Estimates for ideal, clean interfaces

At the surrogate r²SCAN+rVV10 level, sodium tetrafluoroaluminate (010) (Cmcm) covered by ThNi2(0001) (P6/mmm) (remark: this method failed a lab check: work of separation) shows a work per unit area to separate the interface into two free surfaces of 0.35 J m-2.
According to surrogate r²SCAN+rVV10, yttrium tantalate (010) (P2/c) covered by ruthenium(10-11) (P6_3/mmc) (remark: this method failed a lab check: work of separation) has a work per unit area to separate the interface into two free surfaces of 1.27 J m-2.
At the surrogate r²SCAN+rVV10 level, R-3 ZnGeO3(0001) on P-3m1 Ge2As2Te5(0001) shows a work per unit area to separate the interface into two free surfaces of 0.57 J m-2.
At the surrogate r²SCAN+rVV10 level, ruthenium(0001) (P6_3/mmc) covered by V3S(101) (I-42m) shows a work per unit area to separate the interface into two free surfaces of 4.44 J m-2.
At the surrogate r²SCAN+rVV10 level, P6/mmm NbAu2(10-10) on P63/mmc Zr(0001) shows a work per unit area to separate the interface into two free surfaces of 4.75 J m-2.
At the surrogate r²SCAN+rVV10 level, P4/nmm HfSiS(001) on I4/mcm Mo5Si3(110) shows a work per unit area to separate the interface into two free surfaces of 1.53 J m-2.
According to surrogate r²SCAN+rVV10, magnesium cyanamide (11-20) (R-3m) covered by LaCd(100) (Pm-3m) (remark: this method failed a lab check: work of separation) has a work per unit area to separate the interface into two free surfaces of 1.09 J m-2.
At the surrogate r²SCAN+rVV10 level, iridium(001) bonded to nickel germanide (111) (MnP type) (remark: this method has passed no lab check, and failed one on pairs that react) shows a reversible work per unit area to separate the interface into two free surfaces of 4.33 J m-2.
According to surrogate r²SCAN+rVV10, AgMg(110) on HfO2(210) (polar orthorhombic hafnia structure) (remark: this method failed a lab check: a work of adhesion's change between two substrates) has a reversible work per unit area to separate the interface into two free surfaces of 1.32 J m-2.
According to surrogate r²SCAN+rVV10, ruthenium dioxide (100) (P4_2/mnm) covered by MgAu(100) (Pm-3m) has a work per unit area to separate the interface into two free surfaces of 2.83 J m-2.
According to surrogate r²SCAN+rVV10, silver(111) (Fm-3m) covered by yttrium disilicide (001) (I4_1/amd) has a work per unit area to separate the interface into two free surfaces of 1.87 J m-2.
According to surrogate r²SCAN+rVV10, Fd-3m MgCu2(111) on Fm-3m TiN(100) has a work per unit area to separate the interface into two free surfaces of 1.81 J m-2.